Surrogate-model predictions

surrogate HSE06 predicts that the Ta-on-Si substitution directly beside substitutional W on the Si site in Si2N2O (Cmc21) has a binding energy (Fermi level at mid-gap) of 0.53 eV. estimated HSE06 predicts that a defect pair of Al substituting for Cu and interstitial vanadium in cuprite Cu2O (remark: shallow levels aren't counted) has a transition level below conduction band (+1/0) of 0.44 eV.